# Properties predicted by machine learning

[ML-HSE06 hybrid DFT] MnGaSi (#129), (101)-oriented surface, from the bulk band edges: E_vac − E_VBM = 5.1 eV
[ML-r²SCAN+rVV10] XeBr2 (#14), (011)-oriented surface, from the bulk band edges: E_vac − E_VBM = 6.7 eV
[ML-r²SCAN+rVV10] C14H12N4O5 (#2), (101)-oriented surface, from the bulk band edges: E_vac − E_VBM = 5.8 eV
[ML-r2SCAN meta-GGA] SrNdCuS3 (#62), (100)-oriented surface, from the bulk band edges (remark: 4f levels left out): E_vac − E_VBM = 5.1 eV
[ML-HSE06 hybrid DFT] Mn3(AlO3)2 (#58), (011)-oriented surface, from the bulk band edges: E_vac − E_VBM = 5.4 eV
[ML-r²SCAN+rVV10] CsH (#221), (110)-oriented surface, from the bulk band edges: E_vac − E_VBM = 3.2 eV
[ML-HSE06 hybrid DFT] Ga7Fe6Bi7O30 (P-6), (21-31) surface, from the bulk band edges: E_vac − E_VBM = 6.7 eV
[ML-HSE06 hybrid DFT] Ac2O3 (P-3m1), (0001) surface, from the bulk band edges: E_vac − E_VBM = 5.9 eV
[ML-r²SCAN+rVV10] HfSe2 (#166), (10-11)-oriented surface, from the bulk band edges: E_vac − E_VBM = 5.8 eV
[ML-HSE06 hybrid DFT] NaSeH (R3m), (11-20) surface, from the bulk band edges: E_vac − E_VBM = 5.5 eV
[ML-HSE06 hybrid DFT] SrNd2Al2O7 (#139), (103)-oriented surface, from the bulk band edges (remark: 4f levels left out): E_vac − E_VBM = 5.9 eV
[ML-r2SCAN meta-GGA] RbSnPO4 (P21/m), (010) surface, from the bulk band edges: E_vac − E_VBM = 5.8 eV
[ML-HSE06 hybrid DFT] NiCrSbO6 (#102), (110)-oriented surface, from the bulk band edges: E_vac − E_VBM = 7.8 eV
[ML-HSE06 hybrid DFT] C8H7ClO3 (#4), (20-1)-oriented surface, from the bulk band edges: E_vac − E_VBM = 6.4 eV
[ML-HSE06 hybrid DFT] Sr2Cd(BO3)2 (C2/m), (20-1) surface, from the bulk band edges: E_vac − E_VBM = 7.0 eV
[ML-r²SCAN+U] Zn2NiO3 (#12), (10-1)-oriented surface, from the bulk band edges: E_vac − E_VBM = 5.2 eV
[ML-r2SCAN meta-GGA] AcLaTi2Sb2O12 (#163), (0001)-oriented surface, from the bulk band edges: E_vac − E_VBM = 5.1 eV
[ML-r2SCAN meta-GGA] BaBiO2Cl (#63), (010)-oriented surface, from the bulk band edges: E_vac − E_VBM = 6.0 eV
[ML-HSE06 hybrid DFT] Rb3OsO5 (#63), (010)-oriented surface, from the bulk band edges: E_vac − E_VBM = 3.3 eV
[ML-r2SCAN meta-GGA] TaVO5 (Pnma), (100) surface, from the bulk band edges: E_vac − E_VBM = 8.8 eV
[ML-HSE06 hybrid DFT] BaAgAsO4 (#63), (112)-oriented surface, from the bulk band edges: E_vac − E_VBM = 6.4 eV
[ML-HSE06 hybrid DFT] K2PbI4 (Cmmm), (130) surface, from the bulk band edges: E_vac − E_VBM = 6.1 eV
[ML-HSE06 hybrid DFT] Ca6GaN5 (#193), (10-12)-oriented surface, from the bulk band edges: E_vac − E_VBM = 3.3 eV
[ML-HSE06 hybrid DFT] CaMnBeAs2 (#156), (11-20)-oriented surface, from the bulk band edges: E_vac − E_VBM = 4.3 eV